* Ir (001) on a lithium niobate-type LiTaO<sub>3</sub> (10−10) substrate: ML-r2SCAN+rVV10 with HSE06 band edges barrier height Φ<sub>Bn</sub> 1.91 eV
* Pt<sub>3</sub>Sn (111) on a litharge-type SnO (001) substrate: ML-r2SCAN+rVV10 with HSE06 band edges barrier height Φ<sub>Bn</sub> -0.18 eV
* Mo(110) on In2O3(110) (bixbyite structure): ML-r2SCAN+rVV10 with HSE06 band edges barrier height Φ<sub>Bn</sub> -0.58 eV
* Hf(0001) on CeO2(111) (fluorite structure): ML-r2SCAN+rVV10 with HSE06 band edges barrier height Φ<sub>Bn</sub> 0.65 eV
* Sb(0001) on AlF3(10−10) (rhombohedral trifluoride structure): ML-r2SCAN+rVV10 with HSE06 band edges barrier height Φ<sub>Bn</sub> 2.19 eV
* Na (110) on a B-type pentoxide-type Ta<sub>2</sub>O<sub>5</sub> (111) substrate: ML-r2SCAN+rVV10 with HSE06 band edges barrier height Φ<sub>Bn</sub> 0.37 eV
* Mo (110) on a SrO-ended cubic perovskite-type SrTiO<sub>3</sub> (001) substrate: ML-r2SCAN+rVV10 with HSE06 band edges barrier height Φ<sub>Bn</sub> 0.20 eV
* Cu (001) on a scheelite-type HfGeO<sub>4</sub> (001) substrate: ML-r2SCAN+rVV10 with HSE06 band edges barrier height Φ<sub>Bn</sub> 1.74 eV
* Ag (111) on a scheelite-type CaMoO<sub>4</sub> (001) substrate: ML-r2SCAN+rVV10 with HSE06 band edges barrier height Φ<sub>Bn</sub> 0.58 eV
* Ga (010) on an orthorhombic perovskite-type LaScO<sub>3</sub> (001) substrate: ML-r2SCAN+rVV10 with HSE06 band edges barrier height Φ<sub>Bn</sub> 2.17 eV
* Cu (001) on an orthorhombic perovskite-type CaZrO<sub>3</sub> (001) substrate: ML-r2SCAN+rVV10 with HSE06 band edges barrier height Φ<sub>Bn</sub> 1.81 eV
* Au (111) on a thortveitite-type Y<sub>2</sub>Si<sub>2</sub>O<sub>7</sub> (111) substrate: ML-r2SCAN+rVV10 with HSE06 band edges barrier height Φ<sub>Bn</sub> 3.40 eV
* W(110) on Sc2O3(110) (bixbyite structure): ML-r2SCAN+rVV10 with HSE06 band edges barrier height Φ<sub>Bn</sub> 1.75 eV
* Zn (0001) on a matlockite-type LaOBr (001) substrate: ML-r2SCAN+rVV10 with HSE06 band edges barrier height Φ<sub>Bn</sub> 1.53 eV
* Re (0001) on a pseudobrookite-type Ta<sub>3</sub>N<sub>5</sub> (110) substrate: ML-r2SCAN+rVV10 with HSE06 band edges barrier height Φ<sub>Bn</sub> 0.42 eV
* Sn (100) on a scheelite-type HfGeO<sub>4</sub> (112) substrate: ML-r2SCAN+rVV10 with HSE06 band edges barrier height Φ<sub>Bn</sub> 2.85 eV
* Al (111) on a C (110) (diamond type) substrate: ML-r2SCAN+rVV10 with HSE06 band edges barrier height Φ<sub>Bn</sub> 4.15 eV
* Al (111) on a rutile-type MgF<sub>2</sub> (101) substrate: ML-r2SCAN+rVV10 with HSE06 band edges barrier height Φ<sub>Bn</sub> 2.48 eV
* W (110) on an orthorhombic perovskite-type LaGaO<sub>3</sub> (010) substrate: ML-r2SCAN+rVV10 with HSE06 band edges barrier height Φ<sub>Bn</sub> 2.07 eV
* Zn (0001) on a spinel-type MgGa<sub>2</sub>O<sub>4</sub> (001) substrate: ML-r2SCAN+rVV10 with HSE06 band edges barrier height Φ<sub>Bn</sub> 1.36 eV
* Ta (110) on a zircon-type ScPO<sub>4</sub> (100) substrate: ML-r2SCAN+rVV10 with HSE06 band edges barrier height Φ<sub>Bn</sub> 1.90 eV
* Tl (0001) on a β-YF3-type YF<sub>3</sub> (001) substrate: ML-r2SCAN+rVV10 with HSE06 band edges barrier height Φ<sub>Bn</sub> 3.84 eV
* TiN (001) on a matlockite-type LaOCl (001) substrate: ML-r2SCAN+rVV10 with HSE06 band edges barrier height Φ<sub>Bn</sub> 0.58 eV
* Hf (0001) on a wurtzite-type AlN (11−20) substrate: ML-r2SCAN+rVV10 with HSE06 band edges barrier height Φ<sub>Bn</sub> 2.35 eV
* Ru (0001) on a rhombohedral oxyfluoride-type YOF (0001) substrate: ML-r2SCAN+rVV10 with HSE06 band edges barrier height Φ<sub>Bn</sub> 3.09 eV
* CoAl (110) on a GeO<sub>2</sub> (110) (rutile type) substrate: ML-r2SCAN+rVV10 with HSE06 band edges barrier height Φ<sub>Bn</sub> 0.74 eV
* Ga (010) on a rock salt-type BaO (110) substrate: ML-r2SCAN+rVV10 with HSE06 band edges barrier height Φ<sub>Bn</sub> 0.41 eV
* Au (001) on a valentinite-type Sb<sub>2</sub>O<sub>3</sub> (100) substrate: ML-r2SCAN+rVV10 with HSE06 band edges barrier height Φ<sub>Bn</sub> 1.47 eV
* Ni (111) on a monoclinic tungsten trioxide-type WO<sub>3</sub> (001) substrate: ML-r2SCAN+rVV10 with HSE06 band edges barrier height Φ<sub>Bn</sub> 0.23 eV
* K (110) on a HfO<sub>2</sub> (001) (tetragonal zirconia type) substrate: ML-r2SCAN+rVV10 with HSE06 band edges barrier height Φ<sub>Bn</sub> 0.85 eV
* Nb (110) on a bixbyite-type Y<sub>2</sub>O<sub>3</sub> (110) substrate: ML-r2SCAN+rVV10 with HSE06 band edges barrier height Φ<sub>Bn</sub> 1.54 eV
* TiN (001) on a spinel-type MgAl<sub>2</sub>O<sub>4</sub> (001) substrate: ML-r2SCAN+rVV10 with HSE06 band edges barrier height Φ<sub>Bn</sub> 2.08 eV